Within ML-r2SCAN meta-GGA, ordered Mg$_{0.5}$Zn$_{0.5}$GeP$_2$ (I$\bar{4}$) is found to have an E$_b$ (electron polaron) of 10 meV.
K$_2$ThUN$_4$ (P2/m) was studied in ML-r²SCAN shifted to the HSE06 gap + spin-orbit coupling, where its direct-transition absorption coefficient α(589 nm) equals 0.0 per μm.
Within ML-r²SCAN+rVV10, TiVRhS$_6$ (Pm) is found to have an optical absorption per unit volume of a small spherical particle in water between 400 and 700 nm of 11.4 μm²/μm³.
Ca$_3$WO$_6$ (P2$_1$/c) was studied in ML-r2SCAN meta-GGA, where its B/G ratio equals 1.92.